Task: estimate the ML-r2SCAN+rVV10 result for Be8Zn2STe9 in Cm.
Answer: elastic shear modulus 41 GPa